Surrogate-model predictions

estimated HSE06 predicts that Al on Ca's site next to Hf on Ca's site in CaF2 in Fm-3m (remark: shallow levels aren't counted) has a trap level E$_t$ − E$_v$ (−/0) of 8.71 eV. ML-estimated HSE06 predicts that Cd on Ga's site next to a vacancy of In in InGaZnO4 in P2/m (an ordered alloy) has an E$_{bind}$ for neutral defects (energy released on pairing) of 0.88 eV. estimated HSE06 gives interstitial O paired with interstitial Cr ($\mathrm{O_{i}}$–$\mathrm{Cr_{i}}$) in monoclinic HfO$_2$ in No. 14 an E$_{bind}$ for ($\mathrm{Cr_{i}}$-$\mathrm{O_{i}}$)[3+] from $\mathrm{Cr_{i}}$[3+] + $\mathrm{O_{i}}$[0] (energy released on pairing) of 0.35 eV. estimated HSE06 gives Na on the Al site paired with Li on the Al site (NaAl–LiAl) in wurtzite AlN in No. 186 an E$_{bind}$ for ($\mathrm{Li_{Al}}$-$\mathrm{Na_{Al}}$)[4−] from $\mathrm{Li_{Al}}$[2−] + $\mathrm{Na_{Al}}$[2−] (energy released on pairing) of -1.94 eV. ML-HSE06 gives migration of the Pd interstitial in tetragonal SnO in No. 129 (tetragonal, charge state +1) a migration barrier of 0.59 eV. ML-HSE06 predicts that Si on the Cu site paired with F on the O site (SiCu–FO) in cuprite Cu$_2$O (remark: shallow levels aren't counted) has a trap level E$_t$ − E$_v$ (+/2+) of 0.13 eV. ML-predicted HSE06 gives Cl on S's site next to interstitial Na in 2H-WS2 in P63/mmc an E$_{bind}$ for Fermi energy at mid-gap (energy released on pairing) of -0.43 eV. ML-predicted HSE06 predicts that interstitial Cl paired with Fe on the B site ($\mathrm{Cl_{i}}$–$\mathrm{Fe_{B}}$) in hexagonal BN has an E$_{bind}$ for neutral defects (energy released on pairing) of 2.75 eV. surrogate HSE06 gives interstitial C paired with Fe on the W site ($\mathrm{C_{i}}$–$\mathrm{Fe_{W}}$) in 2H-WSe$_2$ (remark: shallow levels aren't counted) a trap level E$_t$ − E$_v$ (−/0) of 1.35 eV. ML-estimated HSE06 gives migration of the vanadium interstitial in rhombohedral LaAlO$_3$ in No. 167 (rhombohedral, charge state +5) a migration barrier of 2.43 eV. ML-HSE06 predicts that interstitial Cu paired with Hf on the Ga site ($\mathrm{Cu_{i}}$–$\mathrm{Hf_{Ga}}$) in monoclinic Ga$_2$O$_3$ has an E$_{bind}$ for ($\mathrm{Hf_{Ga}}$-$\mathrm{Cu_{i}}$)[2+] from $\mathrm{Hf_{Ga}}$[+] + $\mathrm{Cu_{i}}$[+] (energy released on pairing) of -0.28 eV. estimated HSE06 predicts that interstitial vanadium paired with an As substitutional in diamond cubic Si in No. 227 (remark: shallow levels aren't counted) has a trap level E$_t$ − E$_v$ (0/+) of 0.82 eV. estimated HSE06 gives Ta on the Y site paired with Mg on the Y site (TaY–MgY) in cubic Y$_2$O$_3$ (remark: shallow levels aren't counted) a trap level E$_t$ − E$_v$ (0/+) of 4.7 eV. surrogate r2SCAN predicts that migration of the N interstitial in tetragonal SnO$_2$ in No. 136 (rutile, charge state -1) has a migration barrier of 1.52 eV. ML-estimated HSE06 gives Ti on Al's site next to interstitial Cu in alpha-Al2O3 in R-3c an E$_{bind}$ for ($\mathrm{Ti_{Al}}$-$\mathrm{Cu_{i}}$)[2+] from $\mathrm{Ti_{Al}}$[+] + $\mathrm{Cu_{i}}$[+] (energy released on pairing) of -0.1 eV. surrogate HSE06 predicts that Be migration by the interstitial mechanism in AlAs in F-43m (zinc-blende, charge +2) has a migration barrier of 0.59 eV. estimated HSE06 predicts that Se on the O site paired with S on the O site (SeO–SO) in bixbyite In$_2$O$_3$ has an E$_{bind}$ for ($\mathrm{S_{O}}$-$\mathrm{Se_{O}}$)[0] from $\mathrm{S_{O}}$[0] + $\mathrm{Se_{O}}$[0] (energy released on pairing) of 0.23 eV. ML-predicted r2SCAN gives $\mathrm{V_{Se}}$-mediated $\mathrm{C_{Se}}$ diffusion in cubic ZnSe in No. 216 (zinc-blende, charge state 0) a migration barrier of 2.04 eV. ML-HSE06 predicts that Cl on the O site paired with Be on the Zn site (ClO–BeZn) in wurtzite ZnO has an E$_{bind}$ for neutral defects (energy released on pairing) of 0.41 eV. ML-estimated HSE06 predicts that Zn on the Si site paired with B on the C site (ZnSi–BC) in 4H-SiC (remark: shallow levels aren't counted) has a trap depth E$_c$ − E$_t$ (2−/−) of 1.35 eV. ML-predicted HSE06 gives interstitial Be paired with Y on the Hf site ($\mathrm{Be_{i}}$–$\mathrm{Y_{Hf}}$) in monoclinic HfZrO$_4$ in No. 7 (an ordered alloy) an E$_{bind}$ for neutral defects (energy released on pairing) of 3.63 eV. ML-HSE06 gives Ti on the Sc site paired with Cu on the Sc site (TiSc–CuSc) in C-type Sc$_2$O$_3$ (remark: shallow levels aren't counted) a trap level E$_t$ − E$_v$ (−/0) of 2.7 eV. estimated HSE06 gives Hf on Ga's site next to interstitial Cl in wurtzite GaN in P63mc an E$_{bind}$ for ($\mathrm{Hf_{Ga}}$-$\mathrm{Cl_{i}}$)[2+] from $\mathrm{Hf_{Ga}}$[+] + $\mathrm{Cl_{i}}$[+] (energy released on pairing) of -0.13 eV. ML-estimated HSE06 predicts that Ta on the Zn site paired with Al on the Zn site (TaZn–AlZn) in zinc-blende ZnS has an E$_{bind}$ for Fermi energy at mid-gap (energy released on pairing) of -0.32 eV.